ML-r²SCAN0 predicts that Nd$_2$Si$_3$O$_9$ (space group P$\bar{6}$m2, No. 187) has a static relative permittivity of 8.2. ML-DFT-r2SCAN gives CaMgSn2O6 (space group P4/mmm) a static relative permittivity of 30.8. ML-DFT-r2SCAN predicts that Sr$_2$Zr$_5$N$_8$ (space group Cm, No. 8) has a static relative permittivity of 48.8. ML-DFT-r2SCAN gives C$_3$H$_6$IN$_3$S$_2$ (space group C2/c, No. 15) a static relative permittivity of 5.57. ML-DFT-r2SCAN predicts that La$_3$Bi$_9$Pb$_2$O$_{20}$ (space group P2, No. 3) has a static relative permittivity of 35.0. ML-DFT-r2SCAN gives CsPTeO5 (space group P-1) a static relative permittivity of 10.0. ML-DFT-r2SCAN predicts that Sr2ZnS3 (space group Cmc21) has a static relative permittivity of 10.5. ML-r²SCAN and r²SCAN+rVV10 predicts that ordered CuIn$_{0.5}$Al$_{0.5}$Te$_2$ (space group I$\bar{4}$, No. 82) has a static relative permittivity of 11.8. ML-DFT-r2SCAN predicts that Na$_3$TaO$_4$ (space group Pmn2$_1$, No. 31) has a static relative permittivity of 4.93. ML-DFT-r2SCAN gives KAl(SeO$_4$)$_2$ (space group C2/c, No. 15) a static relative permittivity of 6.6. ML-r²SCAN and r²SCAN+rVV10 predicts that Sr3ZnTe4 (space group Cmmm) has a static relative permittivity of 17.0. ML-r²SCAN+U+rVV10 predicts that TiV$_2$O$_7$ (space group Pa$\bar{3}$, No. 205) has a static relative permittivity of 36.3. ML-r²SCAN and HSE06 predicts that Na$_2$Mn$_3$Si$_3$Ag$_4$Te$_{12}$ (space group P$\bar{1}$, No. 2) has a static relative permittivity of 11.8. ML-DFT-r2SCAN predicts that BaVSi$_2$O$_7$ (space group R$\bar{3}$, No. 148) has a static relative permittivity of 11.8. ML-DFT-r2SCAN gives AcCTaO$_6$ (space group P$\bar{3}$1c, No. 163) a static relative permittivity of 17.0. ML-r²SCANh gives PdPoO$_4$ (space group Cmc2$_1$, No. 36) a static relative permittivity of 23.1. ML-DFT-r2SCAN gives KH$_2$PO$_3$S (space group Cm, No. 8) a static relative permittivity of 5.85. ML-r²SCAN, with HSE06's ε∞ gives Zn$_2$MnPbO$_6$ (space group R3, No. 146) a static relative permittivity of 20.5. ML-DFT-r2SCAN predicts that La$_4$SeS$_3$F$_4$ (space group P4/nmm, No. 129) has a static relative permittivity of 18.0. ML-r²SCAN and HSE06 gives YP$_3$O$_9$ (space group P2$_1$/m, No. 11) a static relative permittivity of 5.65. ML-DFT-r2SCAN predicts that K2HfF6 (space group P-62m) has a static relative permittivity of 7.5. ML-DFT-r2SCAN predicts that BaGa(LaO3)F2 (space group P63/m) has a static relative permittivity of 16.9. ML-PBEsol+U gives BeZn2O3 (space group Pmmn) a static relative permittivity of 10.2. ML-DFT-r2SCAN gives La$_2$YGaO$_6$ (space group P$\bar{6}$, No. 174) a static relative permittivity of 20.1.